trigonal MnPdO$_{4}$ (0001) (P$\bar{3}$m1, No. 164)
functional: ML-r2SCAN+rVV10
surface formation energy: 0.18 J/m²

bilayer Li3TeS3(SH)
functional: ML-r2SCAN+rVV10
remark: this method failed a lab check
work of separation: 0.259 J/m²